Estimates for ideal, clean interfaces

Fm-3m Co2MnGe(110) on Pm-3m BaNbO3(100) by ML-r²SCAN+rVV10 → ideal work of separation 2.27 J m⁻²